Estimated by a model fitted to DFT

estimated DFT-r2SCAN run on SiC (space group F-43m), vanadium migration by the interstitial mechanism, 3C, charge 0 finished: migration barrier = 2.48 eV